Estimated by a model fitted to DFT

crystal, theory, remark, interfacial work of separation [J m⁻²]
ZrSiO4(110) with a Ni3S2(10-11) overlayer, estimated r2SCAN+rVV10, this method failed a lab check: work of separation, 0.54
V(110) with a V3Sn(110) overlayer, estimated r2SCAN+rVV10, -, 5.16